ML-r2SCAN+rVV10 gives tetragonal K7O2I2F (I4/mmm) an average electron effective mass of 0.42 m_0. ML-r2SCAN+rVV10 gives orthorhombic K2AgNbS4 (Fddd) an average electron effective mass of 2.8 m_0.